| compound | method | remark | electron barrier [eV] |
|---|---|---|---|
| diamond(111)/PdIn interface | ML-r²SCAN with HSE06 band edges | this method failed a lab check | 4.1 |
| ZnO(10-10)/TiPt8 interface | ML-r²SCAN with HSE06 band edges | this method failed a lab check | 0.0 |
| Si(110)/ScRh3 interface, with interfacial Te | ML-r²SCAN with HSE06 band edges | this method failed a lab check | 0.4 |
| Ni3B on AlGaN2(000-1) | ML-r²SCAN with HSE06 band edges | this method failed a lab check | 1.8 |
| SiGe(110)/V3B2 interface | ML-r²SCAN with HSE06 band edges | this method failed a lab check | 0.6 |
| BeTe(001)/TaIr interface | ML-r²SCAN with HSE06 band edges | this method failed a lab check | 2.0 |
| Y5Sn3 on Ge(110) | ML-r²SCAN with HSE06 band edges | this method failed a lab check | 0.5 |
| ScRh on GaSb(001) | ML-r²SCAN with HSE06 band edges | this method failed a lab check | 0.3 |
| GaAs(001)/ScB2 interface | ML-r²SCAN with HSE06 band edges | this method failed a lab check | 0.4 |
| 3C-SiC(110)/Ti2Cu3 interface | ML-r²SCAN with HSE06 band edges | this method failed a lab check | 0.3 |
| Ge(111)/Tl interface | ML-r²SCAN with HSE06 band edges | this method failed a lab check | 0.7 |
| InP(001)/Be5Au interface | ML-r²SCAN with HSE06 band edges | this method failed a lab check | 0.3 |
| SiGe(110)/HfW2 interface | ML-r²SCAN with HSE06 band edges | this method failed a lab check | 0.5 |
| InAs(001)/TaRh3 interface | ML-r²SCAN with HSE06 band edges | this method failed a lab check | -0.3 |
| Er3Si5 on c-BN(001) | ML-r²SCAN with HSE06 band edges | this method failed a lab check; 4f levels left out | 3.3 |
| GaN(10-10)/Zn interface | ML-r²SCAN with HSE06 band edges | this method failed a lab check | 1.1 |